Machine-learning estimates, not calculations

monoclinic HfO2, Y on the Hf sublattice and an extra O atom between lattice sites side by side / ML-predicted HSE06 / pair binding energy at total charge -3 -0.07 eV
Ge in Fd-3m, Fe substituting Ge and migrating via a Ge vacancy carrying total charge 0, diamond-cubic / ML-estimated HSE06 / migration energy 0.95 eV
4H-SiC, 1NN complex of Mg at a site normally held by Si with B on the Si sublattice / estimated HSE06 / pair binding energy at total charge 0 0.87 eV
monoclinic ZrO2, B_Zr + V_Zr complex with charge -5 / surrogate r2SCAN / migration enthalpy 2.49 eV
rhombohedral LaAlO3, F_O-Sb_La complex / estimated HSE06 / binding energy (attraction positive) for F_O(+1) + Sb_La(0) → F_O–Sb_La(+1) 0.2 eV
zinc-blende GaAs, one As atom in place of a host Ga atom with Be occupying one Ga site as its nearest neighbour / ML-HSE06 / complex binding energy with E_F at the conduction band's bottom 0.07 eV
B4 ZnO, nearest-neighbour configuration of Si at a site normally held by Zn and one K atom in place of a host Zn atom / surrogate HSE06 / binding energy (positive if they attract) (Fermi level at the valence band's top) 0.8 eV
sphalerite ZnSe, Li at a site normally held by Zn adjacent to Na on the Zn sublattice / ML-HSE06 (remark: shallow levels aren't counted) / transition level above valence band (-1/-2) 0.34 eV